# Surrogate-model predictions

When Ni2Ga3/Si(110), with Zr segregated at the interface is calculated with ML-DFT (r2SCAN), the specific interface energy γi is 0.55 J/m2. When VNi3 on GaAs(001) is calculated with ML-DFT (r2SCAN), the specific interface energy γi is 1.01 J/m2. When V3Si/GaN(000-1) is calculated with ML-DFT (r2SCAN), the specific interface energy γi is 0.95 J/m2. We ran ML-DFT (r2SCAN) on Na/AlP(110) and found that its specific interface energy γi is 0.01 J/m2. When La2Ni3/GaP(001) is calculated with ML-DFT (r2SCAN), the specific interface energy γi is -1.88 J/m2. We ran ML-DFT (r2SCAN) on TiAl/InAlP2(001) and found that its specific interface energy γi is 0.06 J/m2. When Hf2Ga/InGaP2(001) is calculated with ML-DFT (r2SCAN), the specific interface energy γi is -0.27 J/m2. We ran ML-DFT (r2SCAN) on Ti3Ir/Ge(001) and found that its specific interface energy γi is 0.20 J/m2. We ran ML-DFT (r2SCAN) on Hf2Si/O-terminated diamond(110) and found that its specific interface energy γi is -3.48 J/m2. When ZrRu/GaAs(110) is calculated with ML-DFT (r2SCAN), the specific interface energy γi is 0.67 J/m2. When Au3Cu/α-Ga2O3(0001) is calculated with ML-DFT (r2SCAN), the specific interface energy γi is 1.35 J/m2. We ran ML-DFT (r2SCAN) on TiCu/InAlP2(110) and found that its specific interface energy γi is -0.44 J/m2. We ran ML-DFT (r2SCAN) on V2C/GaSb(001) and found that its specific interface energy γi is 1.50 J/m2. When TiGa3/O-terminated diamond(111) is calculated with ML-DFT (r2SCAN), the specific interface energy γi is -5.00 J/m2. We ran ML-DFT (r2SCAN) on LuSi/GaN(0001) and found that its specific interface energy γi is 0.12 J/m2. When YGa2/CdTe(110) is calculated with ML-DFT (r2SCAN), the specific interface energy γi is 0.19 J/m2.